Surrogate-model predictions for materials that may not exist (not simulated directly)

According to ML-r2SCAN meta-GGA, PbThMo10Re2F6S10 (space group P-1, no. 2) has a direction-averaged phonon thermal conductivity of the isotopically pure crystal at room temperature from the Boltzmann transport equation with r2SCAN of 1.3 W m⁻¹ K⁻¹.
According to ML-r2SCAN meta-GGA, Cs2Mn6Si4O15 (space group P2/c, no. 13) has a direction-averaged phonon thermal conductivity of the isotopically pure crystal at room temperature from the Boltzmann transport equation with r2SCAN of 1.7 W m⁻¹ K⁻¹.
At the ML-r2SCAN meta-GGA level, KZn4N3 (space group P4/mmm) (at 300 K) shows a lattice thermal conductivity κl in the absence of isotopic disorder of 4 W m⁻¹ K⁻¹.
At the ML-r2SCAN meta-GGA level, YIn2Al3O9 (space group P63cm, no. 185) (temperature: 300) shows a direction-averaged phonon thermal conductivity of the isotopically pure crystal at room temperature from the Boltzmann transport equation with r2SCAN of 12 W m⁻¹ K⁻¹.